tetragonal B2F2STe [P4mm]
functional: ML-r2SCAN shifted to the HSE06 gap
refractive index along the c axis at 589 nm: 2.03

monoclinic Al2MnO6Sr [P2_1/c]
functional: ML-HSE
predicted direct band gap: 4.06 eV

orthorhombic Ag3Ca3CuPd6 [C222_1]
functional: ML-r²SCAN
spectral extent of optical hyperbolicity: 0.000 eV

orthorhombic AuInLa3Mg2Pt2 [Amm2]
functional: ML-r²SCAN
ε2 at 2 eV excluding the intraband (Drude) term: 17.9